These calculated values have been blurred a little, so none is exact

anatase TiO2, Zn_int in charge state +2 by approximate r2SCAN → kinetic barrier to long-range diffusion (in all three dimensions) 0.39 eV
bixbyite Y2O3, diffusing La interstitials, q = +3 by approximate r2SCAN → kinetic barrier to long-range diffusion (in all three dimensions) 2.15 eV
HfO2 [Pca21], mobile interstitial Al in the +1 charge state, polar orthorhombic by approximate HSE06 → kinetic barrier to long-range diffusion (along [0 0 1]) 2.51 eV
3C-SiC, Ge(i), q = 0 by approximate HSE06 → kinetic barrier to long-range diffusion (in all three dimensions) 1.99 eV